Machine-learning estimates for real and hypothetical materials (not calculations).

formula; functional; remark; density [g/cm³]
SiO2–K2O–B2O3 glass (79.5 mol% SiO2, 15.7 mol% K2O, 4.8 mol% B2O3); ML-r2SCAN+rVV10; a learned potential made the glass; 2.20